# Machine-learning estimates for real and hypothetical materials (not calculations)

ML-r2SCAN on a learned potential's paths run on Zn2OS (space group No. 122), interstitial O diffusion, path: the easiest finished: diffusion barrier = 0.90 eV